Estimates from a network trained on simulations for known or invented materials (not calculations)

* Hf2Th3Mg2Ga4N12 in P21/c: ML-r²SCAN+rVV10 energy of formation -1.32 eV per atom
* KNaMg2Te3 in P63mc: ML-HSEsol energy of formation -1.09 eV per atom